Neural-network predictions for possibly hypothetical materials (not first-principles results)

The (010) facet of GeRu2O6 in C2/m (from the bulk band edges) was studied in ML-HSE06, where its IP equals 7.25 eV.
Within ML-r2SCAN, the (0001) facet of InAlO3 in R3m (from the bulk band edges) is found to have an IP of 6.90 eV.